Estimated by a model fitted to DFT

Task: estimate the estimated r2SCAN+rVV10 result for the YSi (010)/TeO₃ (0001) interface (remark: this method failed a lab check: work of separation).
Answer: work of separation 5.04 J m-2

Task: estimate the estimated r2SCAN+rVV10 result for the SrAg₅ (0001)/NdSe (100) interface.
Answer: work of separation 1.22 J m-2

Q: What does estimated r2SCAN+rVV10 give for a Bi (0001) coating on molybdenum disilicide-structured WSi₂ (001) (remark: this method has passed no lab check, and failed one on pairs that react)?
A: The work of separation is 1.03 J m-2.

Task: estimate the estimated r2SCAN+rVV10 result for Im-3m Cs(100) on C2/m Gd3BiO3(100) (remark: this method failed a lab check: work of separation).
Answer: work of separation 1.09 J m-2

Task: estimate the estimated r2SCAN+rVV10 result for a Sc (0001) coating on B-type pentoxide-structured Ta₂O₅ (111) (remark: this method failed a lab check: a work of adhesion's change between two substrates).
Answer: work of separation 2.61 J m-2

Task: estimate the estimated r2SCAN+rVV10 result for P21/m MoTe2(001) on Im-3m Ra(100).
Answer: work of separation 0.96 J m-2

Task: estimate the estimated r2SCAN+rVV10 result for the YGe (001)/ZnSe (111)B interface (remark: this method failed a lab check: work of separation).
Answer: work of separation 1.46 J m-2

Q: What does estimated r2SCAN+rVV10 give for the Ni (111)/Ag₂O (110) interface (remark: this method failed a lab check: work of separation)?
A: The work of separation is 2.52 J m-2.

Q: What does estimated r2SCAN+rVV10 give for the TiAl₃ (101)/AlN (112̄0) interface (remark: this method failed a lab check: work of separation)?
A: The work of separation is 2.55 J m-2.

Q: What does estimated r2SCAN+rVV10 give for Cmcm ZrGe2(001) on P-6m2 GaSe(0001) (remark: this method failed a lab check: work of separation)?
A: The work of separation is 0.44 J m-2.

Q: What does estimated r2SCAN+rVV10 give for the VN (100)/Zr₃Te (100) interface?
A: The work of separation is 2.25 J m-2.

Q: What does estimated r2SCAN+rVV10 give for the Ir (100)/KI (110) interface (remark: this method failed a lab check: work of separation)?
A: The work of separation is 0.78 J m-2.